| Crystal | Symmetry | Method | mh* (∥ c) [m_e] |
|---|---|---|---|
| Cs4RbInPb8 | R-3m | ML-r²SCAN+rVV10 | 0.6 |
| Ba3MgPo4 | Cmmm, #65 | ML-r²SCAN+rVV10 | 0.5 |
| N2O3F4 | Pcca | ML-r²SCAN+rVV10 | 14 |
| MgSi4C4 | P-6m2 | ML-DFT-r2SCAN | 1.2 |
| Na5AgP2 | P63/mmc, #194 | ML-r²SCAN+rVV10 | 2.4 |
| Na2ZnBr2I2 | Cmmm, #65 | ML-r²SCAN+rVV10 | 1.9 |
| W18MoS35 | P3m1, #156 | ML-r²SCAN+rVV10 | 3 |
| Sr3LaInO6 | R-3c, #167 | ML-DFT-r2SCAN | 3 |
| Sr2Cr3O8 | P63mc | ML-r²SCAN+U | 8 |
| BaMgO2 | Pmmn | ML-r²SCAN+rVV10 | 3 |
| Cs2HfTeSe2 | Cmcm, #63 | ML-r²SCAN+rVV10 | 0.29 |
| Na3SmBr6 | R-3, #148 | ML-r²SCAN+rVV10 | 2.9 |